Estimates from a network trained on simulations for known or invented materials.

Task: estimate the ML-r²SCAN+rVV10 result for 55.6Al₂O₃·41.3SiO₂·3.2P₂O₅ glass (remark: a learned potential made the glass).
Answer: gravimetric density 2.86 g cm⁻³

Task: estimate the ML-r²SCAN+rVV10 result for amorphous Zn64In21Ga15 oxide (remark: a learned potential made the glass).
Answer: gravimetric density 5.84 g cm⁻³

Task: estimate the ML-DFT (r2SCAN) result for Ta₆₃Cu₁₉Ir₁₂Pt₆ glass (remark: a learned potential made the glass).
Answer: gravimetric density 15.87 g cm⁻³

Task: estimate the ML-r²SCAN+rVV10 result for amorphous W92Y8 oxide (remark: a learned potential made the glass).
Answer: gravimetric density 5.38 g cm⁻³

Task: estimate the ML-DFT (r2SCAN) result for Ti₄₈Al₃₅Zr₁₇ glass (remark: a learned potential made the glass).
Answer: gravimetric density 4.48 g cm⁻³

Q: What does ML-r²SCAN+rVV10 give for amorphous La81Mg11Y8 oxide (remark: a learned potential made the glass)?
A: The gravimetric density is 5.94 g cm⁻³.

Q: What does ML-r²SCAN+rVV10 give for 60.4Nb₂O₅·19.8TiO₂·9.9Ga₂O₃·9.9Ta₂O₅ glass (remark: a learned potential made the glass)?
A: The gravimetric density is 4.60 g cm⁻³.

Task: estimate the ML-DFT (r2SCAN) result for Cu₆₃W₁₄N₂₃ glass (remark: a learned potential made the glass).
Answer: gravimetric density 9.25 g cm⁻³

Task: estimate the ML-r²SCAN+rVV10 result for Ag₃₅Te₄₂Se₂₃ glass (remark: a learned potential made the glass).
Answer: gravimetric density 6.87 g cm⁻³

Task: estimate the ML-r²SCAN+rVV10 result for Sn₄Ge₅₇As₁₈Se₂₁ glass (remark: a learned potential made the glass).
Answer: gravimetric density 5.10 g cm⁻³

Task: estimate the ML-r²SCAN+rVV10 result for amorphous Hf58Mo16Al16B10 oxide (remark: a learned potential made the glass).
Answer: gravimetric density 7.22 g cm⁻³

Task: estimate the ML-r²SCAN+rVV10 result for amorphous As14Se40S36Te10 (remark: a learned potential made the glass).
Answer: gravimetric density 3.74 g cm⁻³